ML estimates for known or invented materials (not first-principles results):

Task: estimate the ML-r²SCAN+rVV10 result for the (110) facet of orthorhombic yttrium gold selenide (YAuSe2) [#57] (from the bulk band edges).
Answer: ionization energy 5.68 eV

Q: What does ML-r2SCAN give for the (01-2) facet of triclinic magnesium tin oxide (Mg6Sn7O20) [#2] (from the bulk band edges)?
A: The ionization energy is 7.41 eV.

Q: What does ML-r2SCAN give for the (011) facet of monoclinic ZnCd3Hg2Se5S [#14] (from the bulk band edges)?
A: The ionization energy is 5.85 eV.

Q: What does ML-HSE06 give for the (100) surface of YZr2F11 [Ibam] (from the bulk band edges)?
A: The ionization energy is 11.90 eV.